Task: estimate the ML-r²SCAN+rVV10 result for a trigonal K2GeF6(01-11) slab.
Answer: ionization energy 9.16 eV